Surrogate-model predictions

[ML-r2SCAN+rVV10] film of PtGe(101) on Fe(110): work of separation = 3.66 J/m²
[ML-r2SCAN+rVV10] film of Hf2Si(001) on RuO2(110): work of separation = 5.67 J/m²
[ML-r2SCAN+rVV10] film of ScSe(100) on BaMoO4(001) (remark: this method failed a lab check: work of separation): work of separation = 1.22 J/m²
[ML-r2SCAN+rVV10] film of ErAs(100) on Sr3BiN(110) (remark: this method failed a lab check: work of separation): work of separation = 0.62 J/m²
[ML-r2SCAN+rVV10] film of Ni3C(10-14) on Nb5B6(010): work of separation = 5.05 J/m²
[ML-r2SCAN+rVV10] film of ScB2(10-11) on ZnSiN2(100) (remark: this method failed a lab check: work of separation): work of separation = 2.33 J/m²
[ML-r2SCAN+rVV10] film of Ti2AlN(0001) on Hf(0001): work of separation = 4.23 J/m²
[ML-r2SCAN+rVV10] film of Mo2C(111) on MgCu2(100): work of separation = 3.51 J/m²
[ML-r2SCAN+rVV10] Cmcm Zr3AlN(001) on Fm-3m Pt(110): work of separation = 5.5 J/m²
[ML-r2SCAN+rVV10] P63mc AlN(10-10) on P-3m1 Pr2O3(0001): work of separation = 2.01 J/m²
[ML-r2SCAN+rVV10] film of ThRh3(111) on Bi(0001): work of separation = 2.26 J/m²
[ML-r2SCAN+rVV10] film of ZrSi2(010) on Mg(10-10): work of separation = 2.11 J/m²
[ML-r2SCAN+rVV10] film of SrSn(111) on Ni2B(101): work of separation = 2.41 J/m²
[ML-r2SCAN+rVV10] film of Ta2O5(100) on ZnPtF6(01-12): work of separation = 0.82 J/m²
[ML-r2SCAN+rVV10] film of NbB(010) on Ni2Si(100): work of separation = 5.17 J/m²
[ML-r2SCAN+rVV10] film of TiSe(10-10) on FeF2(110) (remark: this method failed a lab check: work of separation): work of separation = 1.59 J/m²
[ML-r2SCAN+rVV10] Zr(0001) bonded to valentinite-type Sb2O3(100) (remark: this method failed a lab check: a work of adhesion's change between two substrates): work of separation = 1.36 J/m²
[ML-r2SCAN+rVV10] R-3m PdCoO2(0001) on Pnma TiSi(210): work of separation = 4.78 J/m²
[ML-r2SCAN+rVV10] film of Sb2Te(0001) on AuZn(100): work of separation = 0.99 J/m²
[ML-r2SCAN+rVV10] film of YGe(001) on SiC(110) [F-43m] (remark: this method failed a lab check: work of separation): work of separation = 2.09 J/m²
[ML-r2SCAN+rVV10] film of PtAs2(110) on InGaAs2(100) [zincblende (110)]: work of separation = 1.5 J/m²
[ML-r2SCAN+rVV10] film of NbIr3(110) on Cu2SiSe3(010) (remark: this method failed a lab check: work of separation): work of separation = 3.2 J/m²
[ML-r2SCAN+rVV10] Pnma IrSi(101) on P63/mmc AuSn(10-10): work of separation = 2.01 J/m²
[ML-r2SCAN+rVV10] film of MoB2(10-14) on Cu(100): work of separation = 3.16 J/m²
[ML-r2SCAN+rVV10] Cu3Au(111) on NbN(001) (rock salt structure) (remark: this method has passed no lab check, and failed one on pairs that react): work of separation = 1.9 J/m²
[ML-r2SCAN+rVV10] film of NbGa3(112) on AlP(110) (remark: this method failed a lab check: work of separation): work of separation = 1.52 J/m²
[ML-r2SCAN+rVV10] film of LuIr2(100) on TaN(10-11) [P-6m2]: work of separation = 4.05 J/m²
[ML-r2SCAN+rVV10] film of Pb(100) on La2O2S(01-11) (remark: this method failed a lab check: work of separation): work of separation = 0.46 J/m²
[ML-r2SCAN+rVV10] P-6m2 WN(10-12) on Pm-3m NdZn(100): work of separation = 3.76 J/m²
[ML-r2SCAN+rVV10] film of PdGe(111) on Si3Ge(210) [diamond structure (310)] (remark: this method failed a lab check: work of separation): work of separation = 2.14 J/m²
[ML-r2SCAN+rVV10] film of GaSb(110) on Xe(111): work of separation = 0.16 J/m²
[ML-r2SCAN+rVV10] film of SrPd5(10-10) on PdGe(011): work of separation = 3.08 J/m²